Machine-learned estimates follow: all values approximate what the named method would give, and none is a calculation or measurement. Some random noise has been added.

Density functional theory with ML-estimated HSE06 puts the binding energy (neutral pair relative to its separate neutral parts, positive if bound) for substitutional Co paired with one Cu atom in place of a host Si atom at nearest-neighbour distance in Si at 0.7 eV.
At the ML-estimated HSE06 level, the stepwise interstitial binding energy for one Cu atom in an interstitial position bound to a vacancy decorated with two N on adjacent substitutional sites in germanium (remark: all defects neutral) is 2.7 eV.
The value we adopt for the ML-estimated HSE06 binding energy (separated minus paired, all defects neutral) of one Zn atom in place of a host Si atom with a single Ru atom replacing Si as its nearest neighbour in silicon is about 0.73 eV.
The ML-estimated HSE06 number for the binding energy (separated minus paired, all defects neutral) of the first-neighbour pair formed by one Au atom in an interstitial position and substitutional In on the Ge site in SiGe (F-43m) is 1.11 eV.
If you need the binding energy (energy released when two neutral defects form a neutral pair) for Hf substituting for Ge and Bi on the Ge sublattice on neighbouring sites in SiGe, ordered as zinc blende (the real alloy is random), ML-estimated HSE06 gives 0.69 eV.
For a system consisting of the vacancy-dopant cluster Mg4V in Ge with Au at an interstitial site attached, the ML-estimated HSE06 interstitial trapping energy (energy before capture minus energy after, neutral charge states throughout) is about 3.9 eV.
For a monovacancy with one Bi and three B substituted in its first shell in Si (Fd-3m), the cluster binding energy (isolated neutral vacancy and dopants minus the neutral cluster) expected from ML-estimated HSE06 is 4.4 eV.
ML-estimated HSE06 | the vacancy-centred NIn2V cluster in Ge (remark: all defects neutral) | total binding energy | about 4.0 eV
Evaluating the total neutral-cluster binding energy for the dopant-decorated vacancy Mg2BeV in silicon with ML-estimated HSE06 gives 5.3 eV.
Note that the ML-estimated HSE06 pair binding energy (neutral charge states, negative if unbound) for one Li atom in an interstitial position immediately neighbouring H on the Si sublattice in SiGe (F-43m) is 1.29 eV.
If you need the total binding energy (fully separated minus clustered, neutral charge states throughout) for the dopant-decorated vacancy NMg2V in Si (Fd-3m), ML-estimated HSE06 gives about 6.2 eV.
The value we adopt for the ML-estimated HSE06 total vacancy-dopant binding energy of a vacancy with one Si and one As on neighbouring lattice sites in germanium (remark: all defects neutral) is 1.4 eV.
For the trap binding energy (last interstitial only, all species neutral, positive if trapped) for an extra F atom between lattice sites added to a monovacancy with two N substituted in its first shell in germanium, the ML-estimated HSE06 value is about 2.1 eV.
Next is a vacant site bordered by two C and two B in substitutional positions in Si (Fd-3m) (remark: all defects neutral), where ML-estimated HSE06 puts the cumulative binding energy at 2.51 eV.
In the case of a defect pair in Ge with As on a host lattice site next to Ba on a host lattice site, the pairing energy (isolated neutral defects minus neutral pair, positive if bound) from ML-estimated HSE06 is about 1.89 eV.
Evaluating the full dissociation energy (cost of separating the cluster into a vacancy and individual dopants, all neutral) for the dopant-decorated vacancy AlCV in Si (Fd-3m) with ML-estimated HSE06 gives 1.8 eV.
Our ML-estimated HSE06 estimate of the pairing energy (isolated neutral defects minus neutral pair, positive if bound) for one Pd atom in place of a host Si atom and interstitial Pd side by side in SiGe, ordered as zinc blende (the real alloy is random) is 1.5 eV.
Modelling an interstitial Mo atom bound to the SV complex in Ge (Fd-3m) with ML-estimated HSE06, one finds that the trap binding energy (last interstitial only, all species neutral, positive if trapped) is 2.81 eV.
